Estimated by a model fitted to DFT

Crystal, Functional, Work of separation [J m-2]
Cu3Au (111) deposited on MgPd (100), ML-r2SCAN+rVV10, 2.91
titanium nitride (100) deposited on MgAg (110), ML-r2SCAN+rVV10, 1.21